Machine-learning estimates, not calculations

compound & functional & remark & work of separation [J/m²] \\
\hline
P63/mmc Os(0001) on R-3m KYS2(10-14) & estimated r2SCAN+rVV10 & this method failed a lab check: work of separation & 1.3 \\
tetragonal MoO$_{2}$(100)/hexagonal CdS(0001)A junction & estimated r2SCAN+rVV10 & this method failed a lab check: work of separation & 0.81 \\
I41md NbP(103) on R-3m LaCuO2(11-20) & estimated r2SCAN+rVV10 & this method failed a lab check: work of separation & 0.9 \\
TiSi(001)/ZrRu(110) junction & estimated r2SCAN+rVV10 & - & 3.44 \\
Ti$_{5}$Te$_{4}$(110)/V$_{8}$N(110) junction & estimated r2SCAN+rVV10 & - & 2.38 \\
tetragonal MoO$_{2}$(101)/Pd$_{3}$B(001) junction & estimated r2SCAN+rVV10 & - & 2.08 \\
TaRu(101)/CoAl(100) junction & estimated r2SCAN+rVV10 & - & 5.51 \\
P6/mmm LaZn5(10-10) on Cmcm MgTi2O5(110) & estimated r2SCAN+rVV10 & this method failed a lab check: work of separation & 1.72 \\
TaIrTe$_{4}$(001)/As$_{2}$S$_{3}$(010) junction & estimated r2SCAN+rVV10 & this method failed a lab check: work of separation & 0.25 \\
Ti$_{2}$GaN(0001)/PtIn$_{2}$(110) junction & estimated r2SCAN+rVV10 & - & 3.48 \\
PrSF(001)/Ge(100) junction & estimated r2SCAN+rVV10 & - & 0.89 \\
rhombohedral CuAlO$_{2}$(01$\bar{1}$2)/CaMg$_{2}$As$_{2}$(0001) junction & estimated r2SCAN+rVV10 & - & 0.73 \\
CoAl(110) on LaInO3(001) (orthorhombic perovskite structure) & estimated r2SCAN+rVV10 & this method failed a lab check: a work of adhesion's change between two substrates & 2.29 \\
Ir(100)/Xe(111) junction & estimated r2SCAN+rVV10 & this method failed a lab check: work of separation & 0.34 \\
In(001)/V$_{2}$C(110) junction & estimated r2SCAN+rVV10 & - & 3.32 \\
AgMg(110) deposited on IrSi(011) & estimated r2SCAN+rVV10 & this method has passed no lab check, and failed one on pairs that react & 2.49 \\
TaC(100)/ZrS$_{2}$(0001) junction & estimated r2SCAN+rVV10 & this method failed a lab check: work of separation & 0.96 \\
Al(111) on Li3PO4(010) (lithiophosphate structure) & estimated r2SCAN+rVV10 & this method failed a lab check: a work of adhesion's change between two substrates & 0.51 \\
Pm-3n Nb3Pt(100) on P-3m1 MgCl2(0001) & estimated r2SCAN+rVV10 & this method failed a lab check: work of separation & 0.4 \\
ScGe$_{2}$(010)/CaZn$_{2}$P$_{2}$(10$\bar{1}$1) junction & estimated r2SCAN+rVV10 & this method failed a lab check: work of separation & 1.54 \\
Al(001) deposited on NaTaO$_{3}$(120) & estimated r2SCAN+rVV10 & this method failed a lab check: a work of adhesion's change between two substrates & 0.67 \\
Cu$_{2}$SnTe$_{3}$(101)/PbSe(111) junction & estimated r2SCAN+rVV10 & this method failed a lab check: work of separation & 0.43 \\
Pt$_{5}$Se$_{4}$(001)/YB$_{12}$(110) junction & estimated r2SCAN+rVV10 & - & 2.03 \\
Pm-3m YPt3(110) on R-3m CaCN2(11-20) & estimated r2SCAN+rVV10 & this method failed a lab check: work of separation & 1.55 \\
CaCd$_{2}$P$_{2}$(0001)/ZrSe$_{3}$(001) junction & estimated r2SCAN+rVV10 & - & 0.53 \\
ScSb(100)/Cu$_{3}$Al(021) junction & estimated r2SCAN+rVV10 & - & 1.76 \\
Nb$_{3}$Sn(100)/Cu$_{3}$Au(100) junction & estimated r2SCAN+rVV10 & - & 3.62 \\
Nb$_{2}$Se(001)/K(110) junction & estimated r2SCAN+rVV10 & - & 0.62 \\
YGe(010)/ZnF$_{2}$(101) junction & estimated r2SCAN+rVV10 & this method failed a lab check: work of separation & 1.72 \\
Pr(0001)/PrHg(111) junction & estimated r2SCAN+rVV10 & - & 1.86 \\
Pnnm Pd2B(101) on P-3m1 Ba5Ta4O15(0001) & estimated r2SCAN+rVV10 & this method failed a lab check: work of separation & 0.82 \\
MgCu$_{2}$(111)/Ca$_{3}$BN$_{3}$(110) junction & estimated r2SCAN+rVV10 & this method failed a lab check: work of separation & 1.67 \\